According to ML-DFT (r2SCAN), tetragonal Cr4CuGe (space group No. 124) has a bulk modulus B0 of 102 GPa.